Surrogate-model predictions

An In<sub>Ge</sub>-Zn<sub>Ge</sub> pair in diamond-cubic Ge in No. 227 was studied in ML-predicted HSE06, where its association energy (n-type limit, E<sub>F</sub> = E<sub>c</sub>, isolated defects minus complex) equals -0.88 eV.